# Neural-network predictions for materials that may not exist

[ML-DFT-r2SCAN] Mg6ThSe8(010) surface (space group Cmmm, #65): adsorption energy of S by r2SCAN = 0.12 eV
[an ML model of the study of adsorption in HSE06 (starting from r²SCAN's structures)] Y5W2O12(201) surface (space group C2/m, #12): adsorption energy of F by HSE06 = -1.85 eV